Approximate values from a learned model for possibly hypothetical materials

ML-r2SCAN meta-GGA predicts that AgAuTi₄ (P4/mmm, No. 123) has a mean linear thermal expansion at 300 K of 9.9 ppm/K.
ML-r2SCAN, quasi-harmonic to first order gives AlAu₃In (P2₁/m, No. 11) a mean linear thermal expansion at 300 K by r2SCAN of 17.2 10⁻⁶/K.
ML-r2SCAN, quasi-harmonic to first order predicts that cupric telluride (R-3m, No. 166) has a mean linear thermal expansion at 300 K by r2SCAN of 17.4 10⁻⁶/K.
ML-r2SCAN meta-GGA predicts that O₆PtSr₃Zn (R-3c, No. 167) has a mean linear thermal expansion at 300 K of 12.8 ppm/K.